Output of a DFT surrogate for materials that may not exist

Task: estimate the ML-r2SCAN+rVV10 with HSE06 band edges result for S_Ge in Ge2PbSe2S2 (Ama2, orthorhombic) (in the growth that favours it most) (remark: further charges may be stable).
Answer: formation energy with Fermi level in mid gap 2.2 eV

Task: estimate the ML-r2SCAN+rVV10 with HSE06 band edges result for the YP(100)/KBr(100) interface (remark: this method failed a lab check).
Answer: electron barrier 2.0 eV

Task: estimate the ML-r2SCAN+rVV10 result for ZnCaSrF6 (Pmna, orthorhombic) (remark: without LO-TO splitting).
Answer: top optical phonon 480 cm-1

Task: estimate the ML-r2SCAN+rVV10 result for amorphous tin silicon zinc oxide (Sn0.68Si0.18Zn0.14O1.86) (remark: a learned potential made the glass).
Answer: formation energy -1.9 eV/atom

Q: What does ML-r2SCAN meta-GGA give for amorphous La78Sr22 oxide (remark: a learned potential made the glass)?
A: The static dielectric constant is 23.

Q: What does ML-r2SCAN meta-GGA give for the (110) surface of Ni2ZrSn (Fm-3m)?
A: The surface energy is 1.6 J/m2.

Q: What does ML-r2SCAN+rVV10 give for SrCN2(01-12) covered by hexagonal GaN(11-20) (remark: this method failed a lab check)?
A: The work of separation is 0.9 J/m².

Task: estimate the ML-r2SCAN meta-GGA result for the interface between Zn3Ni and a-HfO2 (remark: a learned potential made the glass).
Answer: unrelaxed work of separation 1.0 J/m²